Machine-learning estimates, not calculations

| formula | symmetry | case | functional | remark | result |
|---|---|---|---|---|---|
| tetragonal ZrO2 | P42/nmc | migration of the Cl_O–V_O pair, q=+1 | ML-estimated DFT-r2SCAN | - | migration barrier 2.55 eV |
| hexagonal GaN | - | complex formed by P substituting for N and Re substituting for Ga (PN–ReGa) | estimated DFT-HSE06 | shallow levels aren't counted | transition level above valence band (0/-1) 2.99 eV |
| corundum (Al2O3) | - | complex formed by As substituting for Al and Ti substituting for Al (AsAl–TiAl) | estimated DFT-HSE06 | - | binding energy (positive if they attract) (As_Al(0) + Ti_Al(0) → As_Al–Ti_Al(0)) 0.3 eV |
| cubic GaP | - | complex formed by Hf substituting for Ga and I substituting for P (HfGa–IP) | estimated DFT-HSE06 | - | binding energy (positive if they attract) (Hf_Ga(+1) + I_P(0) + 2 e⁻ → Hf_Ga–I_P(-1)) 0.38 eV |
| bixbyite Sc2O3 | Ia-3 | migration of the Hf_Sc–V_Sc pair, q=-2 | ML-DFT-HSE06 | - | migration barrier 2.98 eV |
| rhombohedral LaAlO3 | R-3c | migration of the Pd interstitial, q=+4 | surrogate DFT-HSE06 | - | migration barrier 3.06 eV |
| bixbyite In2O3 | Ia-3 | complex formed by Hf substituting for In and the K interstitial (Hf_In–K_i) | ML-predicted DFT-HSE06 | - | binding energy (positive if they attract) (Fermi level at the host's own trapped hole's level) -0.29 eV |
| diamond-cubic Ge | Fd-3m | complex formed by substitutional P and substitutional Te (PGe–TeGe) | surrogate DFT-HSE06 | shallow levels aren't counted | transition level above valence band (+2/+1) 0.15 eV |
| cubic BAs | F-43m | As on B's site next to Cd on B's site | ML-estimated DFT-HSE06 | - | binding energy (positive if they attract) (As_B(+1) + Cd_B(-1) → As_B–Cd_B(0)) 0.41 eV |
| ordered Hf0.5Zr0.5O2 | Pc | complex formed by Ca substituting for Hf and Sc substituting for Hf (CaHf–ScHf), alloy in an ordered configuration | estimated DFT-HSE06 | shallow levels aren't counted | transition level above valence band (-1/-3) 1.51 eV |
| C | Fd-3m | Be on C's site next to interstitial Cu | surrogate DFT-HSE06 | - | binding energy (positive if they attract) (Be_C(-1) + Cu_i(+1) → Be_C–Cu_i(0)) 3.17 eV |
| alpha-quartz SiO2 | - | complex formed by N substituting for O and Sb substituting for Si (NO–SbSi) | surrogate DFT-HSE06 | shallow levels aren't counted | transition level above valence band (+1/0) 1.69 eV |
| Si2N2O | Cmc21 | complex formed by Mg substituting for Si and P substituting for O (MgSi–PO) | ML-DFT-HSE06 | - | binding energy (positive if they attract) (Mg_Si(0) + P_O(0) → Mg_Si–P_O(0)) 3.03 eV |
| zinc blende GaAs | - | complex formed by antisite Ga on the As sublattice and Hf substituting for Ga (GaAs–HfGa) | surrogate DFT-HSE06 | - | binding energy (positive if they attract) (Ga_As(0) + Hf_Ga(+1) → Ga_As–Hf_Ga(+1)) 0.34 eV |
| tetragonal SrTiO3 | I4/mcm | migration of the Nb interstitial, q=+3 | surrogate DFT-HSE06 | - | migration barrier 1.71 eV |
| monoclinic HfO2 | P21/c | complex formed by As substituting for O and C substituting for Hf (AsO–CHf) | estimated DFT-HSE06 | - | binding energy (positive if they attract) (between neutral defects) 2.69 eV |
| 4H-SiC | - | complex formed by N substituting for Si and P substituting for Si (NSi–PSi) | estimated DFT-HSE06 | - | binding energy (positive if they attract) (Fermi level at the conduction band's bottom) 0.99 eV |
| beta-Si3N4 | - | complex formed by Be substituting for Si and Se substituting for N (BeSi–SeN) | estimated DFT-HSE06 | - | binding energy (positive if they attract) (Fermi level at mid-gap) 2.37 eV |
| zircon-type HfSiO4 | - | complex formed by Ag substituting for Si and an O-site vacancy (AgSi–VO) | ML-estimated DFT-HSE06 | - | binding energy (positive if they attract) (between neutral defects) 6.89 eV |
| rutile GeO2 | P42/mnm | migration of the Mo interstitial, q=+3 | ML-estimated DFT-r2SCAN | - | migration barrier 2.17 eV |
| wurtzite AlN | P63mc | Mn on Al's site next to interstitial Li | surrogate DFT-HSE06 | shallow levels aren't counted | transition level above valence band (+1/0) 1.65 eV |
| zinc blende Si0.5Ge0.5 | - | complex formed by the C interstitial and the H interstitial (C_i–H_i), alloy in an ordered configuration | ML-DFT-HSE06 | - | binding energy (positive if they attract) (C_i(0) + H_i(+1) → C_i–H_i(+1)) 1.49 eV |
| cubic AlAs | - | complex formed by N substituting for As and an Al-site vacancy (NAs–VAl) | surrogate DFT-HSE06 | - | binding energy (positive if they attract) (between neutral defects) 0.16 eV |
| wurtzite ZnO | P63mc | migration of the Co interstitial, q=0 | ML-DFT-r2SCAN | - | migration barrier 0.5 eV |
| cubic GaSb | - | complex formed by Sn substituting for Ga and Sn substituting for Ga (SnGa–SnGa) | ML-estimated DFT-HSE06 | - | binding energy (positive if they attract) (Sn_Ga(+1) + Sn_Ga(+1) → Sn_Ga–Sn_Ga(+2)) -0.23 eV |
| beta-Ga2O3 | - | complex formed by As substituting for O and Cl substituting for O (AsO–ClO) | estimated DFT-HSE06 | shallow levels aren't counted | transition level above valence band (+6/+4) 0.79 eV |
| bulk 2H-WS2 | P63/mmc | migration of the La interstitial, q=+3 | ML-predicted DFT-r2SCAN | - | migration barrier 1.54 eV |
| InGaZnO4 | P2/m | complex formed by Nb substituting for In and P substituting for Ga (NbIn–PGa), alloy in an ordered configuration | surrogate DFT-HSE06 | - | binding energy (positive if they attract) (between neutral defects) 0.23 eV |
| α-SnO | P4/nmm | complex formed by Ga substituting for Sn and the Be interstitial (Ga_Sn–Be_i) | estimated DFT-HSE06 | - | binding energy (positive if they attract) (Fermi level at mid-gap) 0.92 eV |
| bixbyite Y2O3 | Ia-3 | migration of the Te_O–V_O pair, q=0 | surrogate DFT-r2SCAN | - | migration barrier 2.81 eV |
| wurtzite BeO | P63mc | In on Be's site next to Si on Be's site | ML-estimated DFT-HSE06 | - | binding energy (positive if they attract) (In_Be(-1) + Si_Be(-2) → In_Be–Si_Be(-3)) 0.96 eV |
| ZrSiO4 | I41/amd | complex formed by Nb substituting for Zr and Nb substituting for Zr (NbZr–NbZr) | ML-estimated DFT-HSE06 | shallow levels aren't counted | transition level above valence band (+2/+1) 3.5 eV |